ML estimates for real and hypothetical materials.

ML-r²SCAN, quasi-harmonic to first order predicts that K2Sr3O4 (R-3m) has a mean linear thermal expansion at 300 K by r2SCAN of 17.5 10⁻⁶/K. ML-DFT-r2SCAN predicts that Y6AlBi2 (Immm) has an estimated band gap of 0.00 eV. an ML model of a dielectric-dependent hybrid with spin–orbit coupling gives NaTaO3/PbHfO3 grown on KTa0.75Nb0.25O3(001) (remark: this method failed a lab check) an electron barrier from the first layer into the second of -0.15 eV. an ML model of a dielectric-dependent hybrid with spin–orbit coupling gives Ca0.5Pb0.5Zr0.75Ti0.25O3/K0.5Ag0.5Ta0.25Sb0.75O3 grown on PrScO3(001) (remark: this method failed a lab check) an electron barrier from the first layer into the second of -1.85 eV.